the Pd₂MgSi (100) surface in Fm-3m was studied in ML-RPBE, where its DFT-RPBE adsorption energy E_ads of H equals -0.2 eV.

Within ML-RPBE, the InAu₄Ba₅ (112) surface in P4/mmm is found to have a DFT-RPBE adsorption energy E_ads of H of -0.2 eV.

Within ML-BEEF-vdW, on RPBE's structures, the (116) surface of BaAu5In in I-4m2 is found to have a H adsorption energy (BEEF-vdW) of 0.0 eV.

The (0001) face of chromium monoselenide (CrSe) in P6₃/mmc was studied in ML-RPBE, where its adsorption energy of OH calculated with the RPBE functional equals -0.4 eV.

The (201) surface of Pd5Mn3 in Pbam was studied in ML-DFT (r2SCAN), where its meta-GGA (r2SCAN) adsorption energy for *H equals -0.5 eV.

Within an ML model of the study of adsorption in HSE06 (starting from r2SCAN's structures), the NiNb₂ (010) surface in Pnma is found to have a ΔE_ads(NH₃) at the HSE06 level of -1.2 eV.

the In₅Nb₄Ti₂Zr₁₁N₈ (10-11) surface in P-31m was studied in ML-RPBE, where its DFT-RPBE adsorption energy E_ads of C equals 1.4 eV.

Within ML-DFT (r2SCAN), the (101) surface of ZrIrSn in Pnma is found to have a meta-GGA (r2SCAN) adsorption energy for *F of -2.2 eV.

the Ga₂RaH₂ (01-11) surface in P-3m1 was studied in an ML model of the study of adsorption in HSE06 (starting from r2SCAN+rVV10's structures), where its ΔE_ads(CO) at the HSE06 level equals -0.6 eV.

Within ML-RPBE, the CuPtNi₄ (122) surface in Amm2 is found to have an adsorption energy of OH calculated with the RPBE functional of 0.0 eV.

Within ML-RPBE, the Cu₄Fe₃Ga₄ZnAl₄ (10-10) surface in P31m is found to have a DFT-RPBE adsorption energy E_ads of N of -0.2 eV.

Within ML-RPBE, the Y₂Si (130) surface in Cmmm is found to have a DFT-RPBE adsorption energy E_ads of O of -3.5 eV.

Within ML-RPBE, the AlCuK₂As₂ (101) surface in Ibam is found to have a DFT-RPBE adsorption energy E_ads of O of -0.3 eV.

The (10-10) surface of InAlP2 in P3m1 was studied in ML-RPBE, where its adsorption energy of OOH calculated with the RPBE functional equals 3.3 eV.

the InSn₂Tm (110) surface in Fm-3m was studied in an ML model of the study of adsorption in HSE06 (starting from r2SCAN's structures), where its ΔE_ads(CO) at the HSE06 level equals -0.8 eV.

the Nb₂S₅ (100) surface in I-4 was studied in ML-DFT (r2SCAN), where its OOH adsorption energy using the regularized-restored SCAN (r²SCAN) functional equals 4.0 eV.

Within an ML model of the study of adsorption in HSE06 (starting from r2SCAN's structures), the (11-1) surface of Sc2Ti2O7 in C2/c is found to have a HSE06 adsorption energy of H of 0.5 eV.

Within ML-RPBE, the Ru₂Sc₂C₃ (010) surface in C2/m is found to have a DFT-RPBE adsorption energy E_ads of H of -0.7 eV.

Within ML-DFT (r2SCAN), the Ni₆BPt₂ (103) surface in I4/mmm is found to have a NH₃ adsorption energy using the regularized-restored SCAN (r²SCAN) functional of -1.1 eV.

the HfSi₂N (110) surface in P4/nmm was studied in ML-RPBE, where its DFT-RPBE adsorption energy E_ads of H equals -0.5 eV.

Within ML-RPBE, the Ga₂InScO₆ (10-10) surface in P-3m1 is found to have an adsorption energy of OH calculated with the RPBE functional of 1.3 eV.

the Ir₆MoV (10-11) surface in P-6m2 was studied in ML-RPBE, where its DFT-RPBE adsorption energy E_ads of S equals -2.4 eV.

the Sn₂CoZr₆ (11-21) surface in P-62m was studied in ML-RPBE, where its DFT-RPBE adsorption energy E_ads of H equals -1.1 eV.

the La₃Si₆Pd₅Pt₇Au (001) surface in P2/m was studied in ML-RPBE, where its DFT-RPBE adsorption energy E_ads of N equals 0.4 eV.